Surrogate-model predictions

cubic SrHg(100) grown on tetragonal CuAl2(101) | ML-r2SCAN+rVV10 | work of separation: 1.8 J/m²